Rough figures, taken from calculations and perturbed at random

compound & system & theory & binding energy (attraction positive) for B_Mg(-1) + N_O(-1) → B_Mg–N_O(-2) [eV] \\
\hline
rock-salt MgO & nearest-neighbour configuration of B on the Mg sublattice and N on the O sublattice & approximate HSE06 & 1.77 \\